Machine-learning estimates for known or invented materials

According to ML-DFT (r2SCAN), Ca<sub>2</sub>Ni<sub>3</sub>Ge<sub>2</sub> (Pmma) has a unscreened plasma energy of free electrons of 2.8 eV.